Machine-learning estimates, not calculations

trigonal Sb₂Te(0001) on top of trigonal ZrS₂(0001); surrogate r2SCAN+rVV10 (remark: this method failed a lab check: work of separation); work of interfacial separation 0.3 J/m2
cubic MgPd(110) on top of trigonal Ti₂O(101̄0); surrogate r2SCAN+rVV10; work of interfacial separation 3.17 J/m2
D019 Ti₃Al(101̄0) on top of cubic SnTe(100); surrogate r2SCAN+rVV10 (remark: this method failed a lab check: work of separation); work of interfacial separation 2.38 J/m2
AlB2-type YbSi₂(101̄1) on top of rhombohedral Bi₂Te₂Se(0001); surrogate r2SCAN+rVV10 (remark: this method failed a lab check: work of separation); work of interfacial separation 0.57 J/m2
orthorhombic Fe₃C(010) on top of TiO₂(100) [P4₂/mnm]; surrogate r2SCAN+rVV10 (remark: this method failed a lab check: work of separation); work of interfacial separation 2.19 J/m2
P6/mmm HfB2(10-11) on P-4m2 HgCdTe2(100) [zincblende (110)]; surrogate r2SCAN+rVV10 (remark: this method failed a lab check: work of separation); work of interfacial separation 1.53 J/m2
hexagonal WN(101̄0) on top of hexagonal K₃As(0001); surrogate r2SCAN+rVV10 (remark: this method failed a lab check: work of separation); work of interfacial separation 0.81 J/m2
hexagonal Ti(0001) on top of tetragonal CoGa₃(111); surrogate r2SCAN+rVV10; work of interfacial separation 3.79 J/m2
β-Ta₂N(112̄1̄) on top of orthorhombic CaTi₂O₄(001); surrogate r2SCAN+rVV10; work of interfacial separation 2.43 J/m2
zircon-type CaCrO₄(100) on top of trigonal MgI₂(0001); surrogate r2SCAN+rVV10; work of interfacial separation 0.23 J/m2
A15 Nb₃Au(100) on top of monoclinic ZnV₂O₆(001); surrogate r2SCAN+rVV10 (remark: this method failed a lab check: work of separation); work of interfacial separation 2.65 J/m2
cubic TiRu(110) on top of inverse perovskite Ti₃InN(100); surrogate r2SCAN+rVV10; work of interfacial separation 4.04 J/m2
cubic TiN(100) on top of hexagonal Pt₂Si₃(0001); surrogate r2SCAN+rVV10; work of interfacial separation 1.52 J/m2
hexagonal MoP(101̄0) on top of orthorhombic Nb₂C(100); surrogate r2SCAN+rVV10; work of interfacial separation 3.82 J/m2
M-NdNbO₄(010) on top of tetragonal CdSnP₂(101); surrogate r2SCAN+rVV10; work of interfacial separation 0.52 J/m2
monoclinic HgCdO₂(111̄) on top of tetragonal MgH₂(100); surrogate r2SCAN+rVV10; work of interfacial separation 0.95 J/m2
P42/mnm MnF2(101) on Cmcm MgTi2O5(001); surrogate r2SCAN+rVV10; work of interfacial separation 1.07 J/m2
R-3c Ga2O3(01-12) on F-43m BeTe(110); surrogate r2SCAN+rVV10; work of interfacial separation 0.71 J/m2
cubic Ir(111) on top of orthorhombic CaTiO₃(010); surrogate r2SCAN+rVV10 (remark: this method failed a lab check: work of separation); work of interfacial separation 1.54 J/m2
cubic HoTl(111) on top of face-centered cubic Au(100); surrogate r2SCAN+rVV10; work of interfacial separation 2.84 J/m2
cubic YB₁₂(111) on top of orthorhombic Cu₃Ge(100); surrogate r2SCAN+rVV10; work of interfacial separation 3.15 J/m2
face-centered cubic Pb(110) on top of tetragonal BaZrN₂(001); surrogate r2SCAN+rVV10 (remark: this method failed a lab check: work of separation); work of interfacial separation 0.69 J/m2
hexagonal Nb₅N₆(0001) on top of trigonal CaMg₂N₂(0001); surrogate r2SCAN+rVV10 (remark: this method failed a lab check: work of separation); work of interfacial separation 1.96 J/m2
Fddd TiGe2(001) on Pm-3m Ni3Ge(110); surrogate r2SCAN+rVV10; work of interfacial separation 4.3 J/m2
orthorhombic Ca₂Ge(011) on top of TiO₂(101) [I4₁/amd]; surrogate r2SCAN+rVV10; work of interfacial separation 1.67 J/m2
face-centered cubic Th(111) on top of hexagonal ZrNi₃(0001); surrogate r2SCAN+rVV10; work of interfacial separation 3.33 J/m2
rhombohedral GeSb₂Te₄(0001) on top of rhombohedral ZnGeO₃(0001); surrogate r2SCAN+rVV10; work of interfacial separation 0.43 J/m2
MgCu2-type YPt₂(110) on top of cubic BP(110); surrogate r2SCAN+rVV10 (remark: this method failed a lab check: work of separation); work of interfacial separation 2.68 J/m2
cubic SrTiO₃(100) on top of trigonal SrSb₂O₆(101̄2); surrogate r2SCAN+rVV10; work of interfacial separation 1.35 J/m2
orthorhombic Pd₃Te₂(010) on top of tetragonal YSi₂(001); surrogate r2SCAN+rVV10; work of interfacial separation 2.6 J/m2
orthorhombic ZrPtGe(100) on top of orthorhombic perovskite NdScO₃(101); surrogate r2SCAN+rVV10 (remark: this method failed a lab check: work of separation); work of interfacial separation 2.43 J/m2
rhombohedral Sb(0001) on top of ε-Ni₃N(101̄1); surrogate r2SCAN+rVV10; work of interfacial separation 2.55 J/m2